Estimated by a model fitted to DFT

* α-quartz SiO2 in P3221, Hf on Si's site next to S on O's site: ML-estimated HSE06 binding energy (positive if they attract) (Hf_Si(0) + S_O(0) → Hf_Si–S_O(0)) 0.08 eV
* zinc-blende GaP, strontium replacing gallium paired with carbon at an interstitial site (Sr(Ga)–C(i)): ML-predicted HSE06 binding energy (positive if they attract) (Sr_Ga(-1) + C_i(0) → Sr_Ga–C_i(-1)) 0.58 eV
* corundum (Al2O3), cadmium replacing aluminum paired with copper at an interstitial site (Cd(Al)–Cu(i)): ML-predicted HSE06 binding energy (positive if they attract) (Cd_Al(-1) + Cu_i(+1) → Cd_Al–Cu_i(0)) 0.69 eV
* monoclinic HfO2 in P2_1/c, #14, vacant hafnium site paired with nitrogen at an interstitial site (Va(Hf)–N(i)): estimated HSE06 (remark: shallow levels aren't counted) transition level above valence band (-3/-5) 4.25 eV
* cubic Y2O3 in Ia-3, #206, arsenic replacing yttrium paired with beryllium replacing yttrium (As(Y)–Be(Y)): estimated HSE06 binding energy (positive if they attract) (As_Y(-2) + Be_Y(-1) → As_Y–Be_Y(-3)) 0.24 eV
* 4H-SiC, chlorine replacing carbon paired with scandium replacing carbon (Cl(C)–Sc(C)): ML-HSE06 (remark: shallow levels aren't counted) transition level above valence band (+1/0) 2.47 eV
* 2H-WSe2, lanthanum replacing tungsten paired with a tungsten-on-selenium antisite defect (La(W)–W(Se)): ML-predicted HSE06 (remark: shallow levels aren't counted) transition level above valence band (0/-1) 0.56 eV
* bixbyite In2O3, beryllium replacing indium paired with copper at an interstitial site (Be(In)–Cu(i)): ML-predicted HSE06 binding energy (positive if they attract) (Be_In(0) + Cu_i(+2) → Be_In–Cu_i(+2)) 1.68 eV
* hexagonal La2O3 in P-3m1, #164, silver replacing lanthanum paired with strontium replacing lanthanum (Ag(La)–Sr(La)): ML-predicted HSE06 binding energy (positive if they attract) (between neutral defects) 0.72 eV
* β-Si3N4, hafnium replacing silicon paired with a vacant nitrogen site (Hf(Si)–Va(N)): surrogate HSE06 (remark: shallow levels aren't counted) transition level above valence band (0/-1) 2.75 eV
* rock-salt TiC, vacancy-assisted diffusion of substitutional niobium on titanium sites: estimated r2SCAN migration barrier 5.5 eV
* wurtzite ZnO in P63mc, Cl on O's site next to Nb on Zn's site: surrogate HSE06 binding energy (positive if they attract) (between neutral defects) -0.66 eV
* Ge-I, boron at a substitutional site paired with chlorine at an interstitial site (B(Ge)–Cl(i)): ML-predicted HSE06 binding energy (positive if they attract) (B_Ge(-1) + Cl_i(+1) → B_Ge–Cl_i(0)) 0.67 eV
* BN in F-43m, #216, phosphorus replacing boron paired with sulfur replacing nitrogen (P(B)–S(N)): surrogate HSE06 (remark: shallow levels aren't counted) transition level above valence band (+1/-1) 4.65 eV
* rock-salt ZrN, vacancy-assisted diffusion of substitutional zinc on zirconium sites: surrogate r2SCAN migration barrier 3.42 eV
* rhombohedral LaAlO3 in R-3c, #167, yttrium replacing lanthanum paired with fluorine at an interstitial site (Y(La)–F(i)): surrogate HSE06 binding energy (positive if they attract) (Fermi level at mid-gap) 0.16 eV
* zinc-blende ZnTe, vacancy-assisted diffusion of substitutional titanium on zinc sites, q = 0: ML-estimated r2SCAN migration barrier 1.41 eV
* rutile GeO2, vacancy-assisted diffusion of substitutional indium on germanium sites, q = -5: ML-estimated HSE06 migration barrier 2.53 eV
* zinc-blende GaAs, fluorine replacing arsenic paired with sodium replacing gallium (F(As)–Na(Ga)): surrogate HSE06 (remark: shallow levels aren't counted) transition level above valence band (0/-2) 1.22 eV
* Si2N2O in Cmc21, Ga migration by the interstitial mechanism, orthorhombic, charge 0: surrogate HSE06 migration barrier 0.65 eV
* monoclinic ZrO2, interstitial palladium diffusion, q = +1: surrogate r2SCAN migration barrier 2.74 eV
* diamond-cubic C, interstitial nickel diffusion, q = +1: ML-estimated HSE06 migration barrier 0.45 eV
* bulk 2H-WS2, interstitial silicon diffusion, q = 0: ML-predicted HSE06 migration barrier 0.92 eV
* Si-I, vanadium at a substitutional site paired with a single vacancy: ML-predicted HSE06 binding energy (positive if they attract) (vanadium_Si(+1) + v_Si(0) → vanadium_Si–v_Si(+1)) 1.41 eV
* wurtzite AlN in P63mc, Li on Al's site next to a vacancy of Al: ML-predicted HSE06 binding energy (positive if they attract) (Li_Al(-2) + v_Al(0) → Li_Al–v_Al(-2)) 0.23 eV
* WC-type TaN, vacancy-assisted diffusion of substitutional chlorine on tantalum sites: estimated r2SCAN migration barrier 3.85 eV
* molybdenite (MoS2) in P6_3/mmc, #194, nitrogen replacing sulfur paired with silicon replacing sulfur (N(S)–Si(S)): ML-predicted HSE06 binding energy (positive if they attract) (N_S(0) + Si_S(0) + h⁺ → N_S–Si_S(+1)) 0.82 eV
* InP in F-43m, Ni migration by the interstitial mechanism, zinc-blende, charge 0: ML-r2SCAN migration barrier 0.76 eV
* zinc-blende CdTe, interstitial helium diffusion, q = 0: ML-r2SCAN migration barrier 0.55 eV
* YOF in R-3m, Sn migration by the interstitial mechanism, rhombohedral, charge 0: ML-estimated HSE06 migration barrier 1.42 eV
* wurtzite GaN, interstitial bismuth diffusion, q = +1: surrogate HSE06 migration barrier 1.46 eV
* bixbyite Sc2O3, interstitial sulfur diffusion, q = +2: surrogate r2SCAN migration barrier 1.57 eV